Surrogate-model predictions

At the ML-estimated HSE06 level, a complex of substitutional Ta on the Hf site and Na at an interstitial site at nearest-neighbour separation in baddeleyite-type HfO2 shows a binding energy associated with Ta_Hf(-1) + Na_i(+1) → Ta_Hf–Na_i(0) of 0.56 eV.
At the ML-HSE06 level, the Ga_W-P_Se complex in 2H-WSe2 shows a complex binding energy for total charge -1 of 0.29 eV.
At the ML-predicted HSE06 level, the Nb_Zr-N_i pair in monoclinic ZrO2 shows a binding energy evaluated at mid-gap of 0.56 eV.
At the ML-estimated HSE06 level, a complex of B replacing an Al atom and an extra, interstitial Fe atom in sapphire (Al2O3) shows an energy gain upon B_Al(-1) + Fe_i(0) → B_Al–Fe_i(-1) of 1.83 eV.
According to surrogate HSE06, substitutional aluminum on the gallium sublattice paired with arsenic in place of one gallium atom in zinc-blende GaAs [F-43m] has a complex binding energy with E_F at the valence band's top of -0.01 eV.
At the ML-predicted HSE06 level, the nearest-neighbour pair of the Sc-on-In substitution and a single Ti atom replacing In in cubic In2O3 shows a fixed-charge binding energy (q = +1) of 0.07 eV.
At the estimated HSE06 level, Ga on Si's site next to interstitial Be in diamond cubic Si [Fd-3m] shows a neutral complex dissociation energy of 1.17 eV.
At the ML-HSE06 level, Si on the Mo site next to Ti at a Mo site in 2H-MoS2 [P63/mmc] shows a binding energy at E_F = the conduction band's bottom of -1.21 eV.
At the surrogate HSE06 hybrid DFT level, the vanadium interstitial next to a Ga vacancy defect in zinc blende GaP shows a binding energy E$_b$ (> 0 is attractive) for (Vac$_{Ga}$-vanadium$_{i}$)$^{1-}$ from Vac$_{Ga}^{2-}$ + vanadium$_{i}^{1+}$ of 2.93 eV.
At the ML-HSE06 level, a complex of the As-on-O substitution and the Sn_La substitutional defect at nearest-neighbour separation in hexagonal La2O3 shows a neutral-state association energy of 3.07 eV.
According to ML-estimated HSE06, a complex of a Nb atom occupying a Cd site and a F atom at an interstitial site in zinc-blende CdTe [F-43m] has a defect-pair binding energy for Nb_Cd(+1) + F_i(-1) → Nb_Cd–F_i(0) of 0.46 eV.
According to estimated HSE06, a S_O substitution beside Ni in place of one Be atom in wurtzite BeO [P63mc] has a binding energy in the neutral charge state of 0.71 eV.
At the ML-HSE06 level, F on O's site next to interstitial Cl in wurtzite ZnO shows a binding energy at E_F = the conduction band's bottom of -0.47 eV.
At the estimated HSE06 level, one Y atom in place of a host Zn atom in the first coordination shell of N on the S sublattice in zinc-blende ZnS [F-43m] shows a complex binding energy with E_F at the valence band's top of 0.67 eV.
At the ML-estimated HSE06 level, a complex of a B_Ti substitution and a H_i interstitial in rutile TiO2 shows a binding energy when E_F lies at mid-gap of 0.55 eV.
According to ML-HSE06, a Be_Ga substitution paired with F on the O site in InGaZnO4 [P2/m] (an ordered alloy) has a binding energy with the Fermi level at the conduction band's bottom of 0.89 eV.
According to ML-predicted HSE06, N on the O site paired with W on the Ge site in rutile GeO2 has an energy released by the reaction N_O(-1) + W_Ge(+1) → N_O–W_Ge(0) of 1.03 eV.
At the ML-predicted HSE06 level, Se substituting for O as a nearest neighbour of the Fe-on-Ga substitution in beta-Ga2O3 [C2/m] shows a binding energy (positive if they attract) (Fe_Ga(+1) + Se_O(+4) → Fe_Ga–Se_O(+5)) of 0.22 eV.
At the estimated HSE06 level, one C atom in place of a host O atom directly beside N occupying one O site in bixbyite Sc2O3 shows a binding energy in the neutral charge state of 2.58 eV.
At the ML-HSE06 level, substitutional In on the W site as a nearest neighbour of the Ta_W substitutional defect in bulk 2H-WS2 shows a binding energy for In_W(-1) + Ta_W(-1) → In_W–Ta_W(-2) of -0.58 eV.
At the surrogate HSE06 level, a complex of the N interstitial and substitutional Fe on the Al site at nearest-neighbour separation in wurtzite AlN shows a binding energy (positive if they attract) (Fe_Al(0) + N_i(0) → Fe_Al–N_i(0)) of 1.14 eV.
According to ML-estimated HSE06, the Nb_Ga-Y_Ga complex in wurtzite GaN has a charge-neutral pair binding energy of 0.21 eV.
At the surrogate HSE06 level, Ga on Y's site next to interstitial Co in cubic Y2O3 shows an energy gain upon Ga_Y(0) + Co_i(0) → Ga_Y–Co_i(0) of 0.69 eV.
According to ML-estimated HSE06, a single Cd atom replacing Zn as a nearest neighbour of P occupying one Se site in zinc-blende ZnSe has a binding energy (positive if they attract) (Cd_Zn(0) + P_Se(+1) → Cd_Zn–P_Se(+1)) of 0.36 eV.